Surrogate-model predictions for known or invented materials (not simulated directly)

ML-HSE06 predicts that BaYCu$_{2}$O$_{4}$ in Cmmm, #65 has a magnetic energy difference ΔE = E$_{other}$ − E$_{FM}$ (lowest-energy other order) of -68 meV per magnetic atom. ML-r²SCAN gives Mg$_{6}$Cu$_{5}$MoO$_{11}$ in Pm$\bar{3}$m, #221 a magnetic energy difference ΔE = E$_{other}$ − E$_{FM}$ (lowest-energy other order) of -15 meV per magnetic atom. ML-r²SCAN+U predicts that Ac2Ru2O7 in I41/a has a magnetic energy difference ΔE = E$_{other}$ − E$_{FM}$ (lowest-energy other order) of -42 meV per magnetic atom. ML-r²SCAN gives Cd$_{47}$VSn$_{16}$O$_{16}$ in I4/mmm, #139 a magnetic energy difference ΔE = E$_{other}$ − E$_{FM}$ (lowest-energy other order) of -2 meV per magnetic atom. ML-r²SCAN+U predicts that SiV$_{3}$O$_{9}$ in C2/m, #12 has a magnetic energy difference ΔE = E$_{other}$ − E$_{FM}$ (lowest-energy other order) of -1 meV per magnetic atom. ML-r²SCAN predicts that MnNGe in C2/m, #12 has a magnetic energy difference ΔE = E$_{other}$ − E$_{FM}$ (lowest-energy other order) of -140 meV per magnetic atom. ML-r²SCAN gives Sc$_{2}$V$_{5}$Tc$_{2}$Cd$_{5}$ in P4/mmm, #123 a magnetic energy difference ΔE = E$_{other}$ − E$_{FM}$ (lowest-energy other order) of -20 meV per magnetic atom. ML-r²SCAN+rVV10 gives NaCrS in Pm, #6 a magnetic energy difference ΔE = E$_{other}$ − E$_{FM}$ (lowest-energy other order) of -260 meV per magnetic atom.